A fitted model's guesses for possibly hypothetical materials.

ML-r²SCAN with HSE06 band edges run on PN in No. 216, interstitial H, in the growth that favours it most (remark: further charges may be stable) finished: defect formation energy at mid-gap = 1.98 eV
ML-r²SCAN+rVV10 run on glassy Al₀.₉₆Ta₀.₀₄O₁.₁₂N₀.₂₈ (remark: a learned potential made the glass) finished: volumetric mass density = 3.49 g/cm³
ML-r²SCAN+D3 run on amorphous Ge6Se85S9 (remark: a learned potential made the glass) finished: formation energy = 0.04 eV/atom
ML-r²SCAN run on CaSi on amorphous SiO2 (remark: a learned potential made the glass) finished: work per unit area to separate the interface without relaxation = 2.01 J/m²